These calculated values have been blurred a little, so none is exact

ordered Hf$_{0.5}$Zr$_{0.5}$O$_2$ [No. 7], fluorine–scandium defect pair (F$_{\mathrm{O}}$–Sc$_{\mathrm{Hf}}$), an ordered alloy | approximate HSE06 | (0/−) level relative to the valence band maximum: 5.04 eV
wurtzite ZnO [P63mc], Sn on Zn's site next to a vacancy of Zn | approximate HSE06 | (+/0) level relative to the valence band maximum: 0.44 eV
diamond cubic silicon [No. 227], bismuth–sulfur defect pair (Bi$_{\mathrm{Si}}$–S$_{\mathrm{Si}}$) | approximate HSE06 | E$_b$ (Fermi energy at the conduction band edge, energy cost of separating the pair): 1.54 eV
rutile titanium dioxide, aluminum–fluorine defect pair (Al$_{\mathrm{Ti}}$–F$_{\mathrm{O}}$) | approximate HSE06 (remark: sensitive to the host's soft mode) | E$_b$ ((Al$_{\mathrm{Ti}}$-F$_{\mathrm{O}}$)$^{×}$ formed from Al$_{\mathrm{Ti}}$′ + F$_{\mathrm{O}}^{•}$, energy cost of separating the pair): 0.07 eV
monoclinic zirconia [No. 14], nitrogen–tantalum defect pair (N$_{\mathrm{O}}$–Ta$_{\mathrm{Zr}}$) | approximate HSE06 | (5+/3+) level relative to the valence band maximum: 1.43 eV
zinc-blende gallium arsenide [No. 216], arsenic–copper defect pair (As$_{\mathrm{Ga}}$–Cu$_{\mathrm{Ga}}$) | approximate HSE06 | E$_b$ (neutral defects, energy cost of separating the pair): 2 eV
corundum (alumina), carbon–germanium defect pair (C$_{\mathrm{O}}$–Ge$_{\mathrm{Al}}$) | approximate HSE06 | (+/0) level's depth below the conduction band minimum: 5.18 eV
wurtzite gallium nitride, aluminum–nitrogen defect pair (Al$_{\mathrm{Ga}}$–N$_{\mathrm{i}}$) | approximate HSE06 | E$_b$ ((Al$_{\mathrm{Ga}}$-N$_{\mathrm{i}}$)$^{••}$ formed from Al$_{\mathrm{Ga}}^{×}$ + N$_{\mathrm{i}}^{••}$, energy cost of separating the pair): 0.2 eV
ferroelectric orthorhombic hafnium oxide, yttrium–vacancy defect pair (Y$_{\mathrm{Hf}}$–V$_{\mathrm{O}}$) | approximate HSE06 | E$_b$ (neutral defects, energy cost of separating the pair): 3.99 eV
4H-silicon carbide, beryllium–beryllium defect pair (Be$_{\mathrm{Si}}$–Be$_{\mathrm{Si}}$) | approximate HSE06 (remark: Be_Si–Be_Si can rearrange into a lower defect) | E$_b$ ((Be$_{\mathrm{Si}}$-Be$_{\mathrm{Si}}$)′′′ formed from Be$_{\mathrm{Si}}$′′ + Be$_{\mathrm{Si}}$′, energy cost of separating the pair): -0.83 eV
cuprous oxide [No. 224], interstitial hydrogen (H$_{\mathrm{i}}$) diffusion, cuprite, q=+1 | approximate r2SCAN | migration barrier for 3D diffusion: 0.39 eV
hexagonal lanthanum oxide [No. 164], oxygen–oxygen defect pair (O$_{\mathrm{i}}$–O$_{\mathrm{i}}$) | approximate HSE06 | E$_b$ (Fermi energy at the conduction band edge, energy cost of separating the pair): 0.7 eV
beta-gallium oxide, aluminum–magnesium defect pair (Al$_{\mathrm{Ga}}$–Mg$_{\mathrm{Ga}}$) | approximate HSE06 | E$_b$ (Fermi energy at mid-gap, energy cost of separating the pair): 0 eV
boron nitride [No. 216], silicon–vacancy defect pair (Si$_{\mathrm{B}}$–V$_{\mathrm{N}}$) | approximate HSE06 (remark: v_N can rearrange into a lower defect) | E$_b$ (neutral defects, energy cost of separating the pair): 5.76 eV
zinc-blende aluminum arsenide, oxygen–silicon defect pair (O$_{\mathrm{As}}$–Si$_{\mathrm{Al}}$) | approximate HSE06 | E$_b$ (neutral defects, energy cost of separating the pair): 1.45 eV
disilicon dinitride oxide [No. 36], vacancy-assisted diffusion of substitutional arsenic on nitrogen sites, orthorhombic, q=+1 | approximate r2SCAN (remark: The program warned of excitonic_instability at the lowest form or on the highest hop, so an electronic state may not be the lowest; At the highest saddle the closed shell isn't the lowest electronic state) | migration energy along [0 0 1]: 4.14 eV
C [Fd-3m], Pt migration by the interstitial mechanism, diamond-cubic, charge 0 | approximate r2SCAN | migration barrier for 3D diffusion: 4.76 eV
IGZO [No. 10], gallium–hafnium defect pair (Ga$_{\mathrm{Zn}}$–Hf$_{\mathrm{In}}$), an ordered alloy | approximate HSE06 | E$_b$ (neutral defects, energy cost of separating the pair): -0.52 eV
wurtzite aluminum nitride [No. 186], lithium–zinc defect pair (Li$_{\mathrm{Al}}$–Zn$_{\mathrm{Al}}$) | approximate HSE06 | E$_b$ ((Li$_{\mathrm{Al}}$-Zn$_{\mathrm{Al}}$)′′′ formed from Li$_{\mathrm{Al}}$′′ + Zn$_{\mathrm{Al}}$′, energy cost of separating the pair): -0.95 eV
c-indium oxide, nitrogen–titanium defect pair (N$_{\mathrm{O}}$–Ti$_{\mathrm{In}}$) | approximate HSE06 (remark: N_O–Ti_In(+5) may not be converged; N_O(+5) may not be converged) | E$_b$ (Fermi level at the host's own trapped hole's level, energy cost of separating the pair): -1.23 eV
beta-silicon nitride, magnesium–vacancy defect pair (Mg$_{\mathrm{Si}}$–V$_{\mathrm{N}}$) | approximate HSE06 | E$_b$ ((Mg$_{\mathrm{Si}}$-V$_{\mathrm{N}}$)′ formed from Mg$_{\mathrm{Si}}$′′ + V$_{\mathrm{N}}^{•}$, energy cost of separating the pair): 2.65 eV
alpha-quartz GeO2 [P3121], Hf on Ge's site next to a vacancy of O | approximate HSE06 | E$_b$ (Fermi energy at mid-gap, energy cost of separating the pair): 0.51 eV